crystal & space group & system & method & remark & valence band maximum below the vacuum level [eV] \\
\hline
rubidium thorium molybdenum oxide Rb$_{4}$ThMo$_{4}$O$_{16}$ & I4$_{1}$/a, no. 88 & (211) face, from the bulk band edges & ML-DFT-r2SCAN & - & 7.3 \\
barium bismuth neptunium oxide Ba$_{2}$BiNpO$_{6}$ & C2/m, no. 12 & (001) face, from the bulk band edges & ML-DFT-HSE06 & - & 3.6 \\
Cs2Ni2Br3Cl3 & C2221 & (110) surface, from the bulk band edges & ML-r2SCAN+rVV10 & - & 6.1 \\
Cu$_{2}$SiO$_{4}$ (211) surface & P4$_{2}$/mcm, no. 132 & from the bulk band edges & ML-DFT-HSE06 & - & 7.8 \\
Ba2MgO3 & C2/c & (100) surface, from the bulk band edges & ML-DFT-r2SCAN & - & 3.6 \\
Tl$_{2}$Al$_{2}$O(PO$_{4}$)$_{2}$ (011) surface & P-1, no. 2 & from the bulk band edges & ML-DFT-r2SCAN & - & 7.0 \\
francium manganese bromide Fr$_{3}$Mn$_{2}$Br$_{7}$ & I4/mmm, no. 139 & (116) face, from the bulk band edges & ML-r2SCAN+U+rVV10 & - & 6.1 \\
wurtzite-derived Mg$_{2}$PN$_{3}$ (010) surface & - & from the bulk band edges & ML-DFT-r2SCAN & - & 5.0 \\
YAsO$_{4}$ (yttrium arsenate) & I4$_{1}$/a, no. 88 & (110) face, from the bulk band edges & ML-DFT-r2SCAN & - & 7.9 \\
Sr$_{3}$Se$_{2}$Te (10-13) surface & P-3m1, no. 164 & from the bulk band edges & ML-DFT-HSE06 & - & 4.8 \\
cesium dysprosium cadmium telluride CsDyCdTe$_{3}$ & Cmcm, no. 63 & (021) face, from the bulk band edges & ML-r2SCAN+rVV10 & 4f levels left out & 4.5 \\
SnSe (tin selenide) & Pnma, no. 62 & (111) face, from the bulk band edges & ML-DFT-HSE06 & - & 4.9 \\
KAsP$_{2}$O$_{7}$ (100) surface & P2$_{1}$/c, no. 14 & from the bulk band edges & ML-r2SCAN+U & - & 6.9 \\
TiGeMoO$_{6}$ (11-23) surface & P-31c, no. 163 & from the bulk band edges & ML-DFT-HSE06 & - & 6.5 \\
scandium tungsten nitride Sc$_{3}$WN$_{5}$ & C2/c, no. 15 & (11-3) face, from the bulk band edges & ML-DFT-HSE06 & - & 5.2 \\
AcBePO & R-3m & (10-11) surface, from the bulk band edges & ML-DFT-r2SCAN & - & 3.8 \\
Ca2BeH6 & P-3m1 & (0001) surface, from the bulk band edges & ML-DFT-r2SCAN & - & 4.2 \\
AlInMgSiS6 & C2/c & (31-1) slab, from the bulk band edges & ML-DFT-HSE06 & - & 7.2 \\
cesium gold tin oxide Cs$_{2}$Au$_{2}$SnO$_{4}$ & Fddd, no. 70 & (011) face, from the bulk band edges & ML-r2SCAN+rVV10 & - & 3.9 \\
Y(IO$_{3}$)$_{3}$ (015) surface & Amm2, no. 38 & from the bulk band edges & ML-DFT-HSE06 & - & 7.9 \\
BaBe2Hf3O9 & P-1 & (001) surface, from the bulk band edges & ML-DFT-HSE06 & - & 7.0 \\
Ge$_{3}$Bi$_{2}$Ru$_{4}$O$_{15}$ (03-32) surface & P321, no. 150 & from the bulk band edges & ML-DFT-HSE06 & - & 5.7 \\
FeAlB$_{2}$As$_{4}$O$_{16}$ (101) surface & I-4, no. 82 & from the bulk band edges & ML-DFT-HSE06 & - & 10.0 \\
K$_{2}$Al$_{2}$Sb$_{2}$O$_{7}$ (0001) surface & P-3m1, no. 164 & from the bulk band edges & ML-DFT-r2SCAN & - & 4.9 \\